Learned estimates of DFT results for real and hypothetical materials (not first-principles results):

Calculations on substitutional O on the P site in tetragonal GaLaP₂ (I4̄2d, no. 122) (at the allowed chemical potentials that minimize its formation energy) with ML-r²SCAN with HSE06 band edges (remark: further charges may be stable) yield a formation energy with Fermi level at valence band top (charge -1) of 2.75 eV.
Calculations on substitutional Ca on the Mg site in cubic Mg₂Ge (Fm3̄m, no. 225) (at the allowed chemical potentials that minimize its formation energy) with ML-r²SCAN with HSE06 band edges (remark: further charges may be stable) yield a formation energy with Fermi level at valence band top (charge -1) of 1.78 eV.